ML-r²SCAN predicts that B and Pt on each other's sites in Pt3B (Pnma) (charge: 0) has an antisite pair formation energy (nearby sites) of 4.1 eV.
ML-r²SCAN gives the (101) surface of RhAuAl4 (P4/mmm) a surface energy per unit area of 1.3 J/m2.
ML-HSE06 with spin–orbit coupling gives the junction between Ge and Si₁₋ₓGeₓ (x = 0.0625), strained to Si₀.₀₆₂₅Ge₀.₉₃₇₅ (001) (remark: this method failed a lab check) a valence band offset ΔEv (positive if lower in Si₀.₉₃₇₅Ge₀.₀₆₂₅) of 0.5 eV.
ML-r2SCAN+rVV10 gives Cs₄Ge₃Cl₁₀ (I4/mmm, #139) a heat of formation of -1.7 eV per atom.
ML-r2SCAN+rVV10 gives NiC8O4F4·4H2O (P-1) a heat of formation of -1.0 eV per atom.
ML-r2SCAN with HSE06 band edges predicts that the NiGa/c-BN(110) interface (remark: this method failed a lab check) has a barrier height ΦBn of 2.7 eV.
ML-r²SCAN predicts that C₁₇H₁₆O₃ (P6̄2c, #190) has an ε_elec from r2SCAN of 2.8.
ML-r2SCAN+U predicts that MnSn₂NbO₈ (Cmmm, #65) has a CBM effective mass of 1.6 m_0.
ML-r2SCAN with HSE06 band edges predicts that a Zn-for-Ga substitution (ZnGa) in SrCuGaP₂ (Imma, #74) (remark: further charges may be stable) has a (0/-1) defect level above the top of the valence band of 0.0 eV.
ML-r²SCAN predicts that YAlO₂Te (Cmc2₁, #36) has a low-frequency dielectric constant of 13.
ML-r2SCAN+rVV10 with HSE06 band edges gives ScAlN₂(010) [wurtzite (10-10)] on KNbO₃(010), lattice match 3 a valence band offset ΔEv (positive if lower in KNbO₃) of 2.3 eV.
ML-r2SCAN+rVV10 gives amorphous ZrO₂-MgO-B₂O₃ (19.1 mol% MgO and 6.4 mol% B₂O₃, balance ZrO₂) (remark: a learned potential made the glass) a dens. of 4.9 g/cm3.
ML-r2SCAN+U gives CaFe2O4-type CaCo₂O₄ an optical dielectric constant of 6.6.
ML-r2SCAN+rVV10 predicts that LaY₃S₃N₂ (P1̄, #2) (T/K = 300) has a κ_lat without phonon-isotope scattering of 5 W m-1 K-1.
an ML model of the study of adsorption in HSE06+D4 (starting from r2SCAN's structures) gives the (100) surface of Ag2CuInS4 (I-4) a ΔE_ads of H (HSE06-D4) of -0.8 eV.
ML-r2SCAN+rVV10 gives amorphous Ba54Hf26Bi20 oxide (remark: a learned potential made the glass) an elastic modulus of 48 GPa.
ML-r²SCAN gives the a-HfSiO₄/Pt₃V interface (remark: a learned potential made the glass) a W_sep (unrelaxed) of 1.1 J/m2.
ML-r²SCAN gives La₂SmMg₆Ta₃O₁₈ (P1̄, #2) (temperature: 300) an isotopically pure average lattice thermal conductivity at room temperature (r2SCAN, BTE) of 2.4 W m-1 K-1.
ML-r²SCAN gives NaCuUSe₃ (Cmcm, #63) a K0 of 35 GPa.
ML-r2SCAN+rVV10 with HSE06 band edges gives a NiSb₂(101) contact on CaO(100) (remark: this method failed a lab check) a barrier height ΦBn of 3.4 eV.
ML-r2SCAN+rVV10 gives C₂H₆Se₂ (P2₁/c, #14) an estimated energy band gap of 2.7 eV.
ML-r²SCAN gives MgGaSb₄ (F222, #22) a heat of formation of -0.1 eV per atom.
ML-r²SCAN predicts that the (101) surface of ThFe (Cmcm) has a WF of 3.2 eV.
ML-r²SCAN predicts that Na₄Li₁₂Pt₅PbO₂₀ (Imm2, #44) has a CBM effective mass of 1.2 m_0.